tetragonal Ca$_5$ZnO$_6$ (space group P4/mmm) by ML-PBE0 → estimated VBM–CBM gap 5.27 eV
monolayer WSSe (Se side down) on Rh(100) by ML-r²SCAN+rVV10 with HSE06 band edges (remark: this method failed a lab check) → Schottky barrier height for electrons 1.11 eV
rhombohedral ordered Ga$_{0.5}$Al$_{1.5}$O$_3$ (space group R3), Mg$_\text{i}$ by an ML model of the study of a defect (r²SCAN, against HSE06's band edges) (remark: further charges may be stable) → defect formation energy E$_f$ (E$_F$ at midgap, most favorable chemical potentials) 3.35 eV
cubic HoRu3C (space group Pm-3m) by ML-r2SCAN (remark: without LO-TO splitting) → highest-frequency Γ mode without LO–TO splitting 473 cm⁻¹